Approximate values from a learned model for real and hypothetical materials (not calculations)

With ML-r2SCAN + spin-orbit coupling, we obtain for ordered Hf0.875Ti0.125SnO4 [Fmmm] a spin-splitting energy ΔE (VB) of 0.00 meV.

With ML-r2SCAN + spin-orbit coupling, we obtain for C4H9B5Sr2O15 [Cc] a spin-splitting energy ΔE (VB) of 0.01 meV.

With ML-r2SCAN + spin-orbit coupling, we obtain for Na9K6P5S12O8 [C2/c] a spin-splitting energy ΔE (VB) of 0.00 meV.

With ML-r2SCAN + spin-orbit coupling, we obtain for AgCuY2Te4 [I-4] a spin-splitting energy ΔE (VB) of 0.78 meV.

Calculations on C13H19F2PO5 [Cm] with ML-r2SCAN + spin-orbit coupling yield a spin-splitting energy ΔE (VB) of 0.02 meV.

With ML-r2SCAN + spin-orbit coupling, we obtain for C12H22CdHf4Se14 [P-1] a spin-splitting energy ΔE (VB) of 0.00 meV.

Calculations on AuGaS2 [Fdd2] with ML-r2SCAN + spin-orbit coupling yield a spin-splitting energy ΔE (VB) of 22.38 meV.

With ML-r2SCAN + spin-orbit coupling, we obtain for Ca6At5Cl7 [P3m1] a spin-splitting energy ΔE (VB) of 0.07 meV.